Estimated by a model fitted to DFT

When migration of interstitial C in Al2O3 (space group C2/m) (θ-phase, charge +4) is calculated with ML-estimated r2SCAN, the migration energy is 1.67 eV.
When the Sc_Zr-O_i pair in monoclinic ZrO2 (space group P21/c) is calculated with estimated HSE06 (remark: shallow levels aren't counted), the (0/-1) level measured from the valence band maximum is 1.3 eV.